These calculated values have been blurred a little, so none is exact.

We report the approximate r²SCAN with HSE06 band edges n-type Schottky barrier height for the interface between Ca5Au3 and Ge(111) (remark: this method failed its lab check) as 0.41 eV.
Approximate r²SCAN+rVV10 with HSE06 band edges puts the n-type Schottky barrier height for Fm-3m TiN(100) on Fd-3m ZnGa2O4(100) (remark: this method failed a lab check: a barrier's change between two metals on one substrate) at about 0.06 eV.
The value we adopt for the approximate r²SCAN with HSE06 band edges n-type Schottky barrier height of the interface between HfPd3 and InAlP2(001) (remark: this method failed its lab check) is 1.4 eV.
For a system consisting of a CuZn(110) contact to ML ZrS3 (remark: this method failed a lab check: a barrier's change between two contacts, against spectra), the approximate r²SCAN+rVV10 with HSE06 band edges n-type Schottky barrier height is about 0.1 eV.
